| crystal | space group | system | method | surface energy γ [J m-2] |
|---|---|---|---|---|
| HfLiNi4 | F-43m | (1 0 0) surface plane | ML-r2SCAN | 2.12 |
| Cu5Ir3 | Immm | (1 3 0) surface plane | ML-r2SCAN | 1.96 |